Machine-learning estimates, not calculations

| formula | space group | system | theory | result |
|---|---|---|---|---|
| BeO | P63mc | Cl migration by the vacancy mechanism, wurtzite, on O's site, paired with a vacancy of O, charge +1 | ML-r2SCAN | long-range migration barrier 5.67 eV |
| SnO | - | +2 state of mobile interstitial Mg, tetragonal | ML-r2SCAN | energy barrier for diffusion (excluding formation) 0.66 eV |
| BAs | - | Pt_i carrying total charge 0, zinc-blende | ML-predicted HSE06 | migration enthalpy 1.29 eV |
| Ga2O3 | - | Ag_int [+2], β-phase | ML-r2SCAN | migration barrier 0.28 eV |